Estimates, from a fitted model

# ML-estimated lattice constant a [Å]; ML-estimated shear modulus [GPa]; ML-estimated mean atomic volume [Å³/atom]
tetragonal Gd1 Ru2 Sn2 (I4/mmm), 4.498 48.5 20.4
hexagonal K1 Ni2 Ti9 (P6/mmm), 7.94 41.1 17.61
cubic C34 Ce33 Fe13 Tc18 (Im-3m), 5.858 54 16.06
hexagonal Ge6 Tm1 V6 (P6/mmm), 5.284 102 15.12
hexagonal Cr1 Gd1 Mn5 O6 (P6/mmm), 5.400 57 11.93
trigonal Ge3 K2 O9 Zr1 (P-3c1), 7.34 39.3 14.78
hexagonal Al2 Lu3 Mn3 Si1 (P-62m), 7.26 58 18.69
tetragonal Al5 Ce1 Mn1 (P4/mmm), 5.305 63 17.92
tetragonal Br2 Cs4 O1 (I4/mmm), 5.689 5.8 41.3
tetragonal Ga4 I6 Mn1 (P4/mnc), 8.73 8.8 34.2
SmInGe (P-62m), 6.245 36.1 23.6
Na15P4O16Cl3 (I-43d), 8.91 26.1 14.10
tetragonal Nd26 Rh8 Sn9 (P4/mbm), 9.42 24.1 27.5
cubic Ni2 Ti1 (Fd-3m), 6.82 86 12.40
cubic As12 Fe4 Ho1 (Im-3), 8.10 87 16.64
tetragonal Ni0.75Mg0.25Sb2O4 (P42/mbc), 8.73 24.5 14.86
NdSrPO (P4/nmm), 4.318 43.9 22.0
In5Rh2 (P4/mbm), 9.13 46.6 20.4
tetragonal As1 Cs1 Zn1 (P4/nmm), 4.327 19.9 29.8
rhombohedral Br14 Sr2 Zn9 (R-3m), 8.87 9.2 29.1
hexagonal O6 Rb1 S2 Sc1 (P63mc), 5.723 19.5 15.84
rhombohedral Fe12 P5 (R3), 8.89 76 11.32
tetragonal La0.24Ce0.76Co2P2 (I4/mmm), 4.509 87 15.02
tetragonal La1.5Sr0.5NiO4 (I4/mmm), 4.113 69 13.05
trigonal strontium boroarsenate (P31), 7.55 50 12.42
CeIrAl4Sn2 (P4/mmm), 4.444 48.5 20.6
MgGeP2 (I-42d), 5.787 32.8 21.9
Fe3SiRu (P213), 6.87 87 12.02
tetragonal As4 Co9 Pr1 (I4/mcm), 8.72 64 13.42
tetragonal SmCoBr0.6As0.4F (P4/nmm), 4.226 36.3 18.04
tetragonal Br1 Li3 Mo1 O4 (P4/nmm), 7.18 20.6 14.70
cubic P7 Re3 (Im-3m), 6.44 139 14.48